Surrogate-model predictions (not simulated directly):

formula, symmetry, functional, result
In5Sb3Te3, Pmm2, ML-r²SCAN+rVV10, phonon free energy at 200 K -20.9 meV atom⁻¹
RbCs2SeI, Pmma, ML-r²SCAN+rVV10 shifted to the HSE06 gap, "E_onset (direct absorption, α = 10/μm) 3.89 eV"
Co2NiPt, Cmcm, ML-r²SCAN, density 12.9 g/cm^3
Y12Al5Zn19Ni4, P4mm, ML-r²SCAN, elastic stiffness constant C11 133 GPa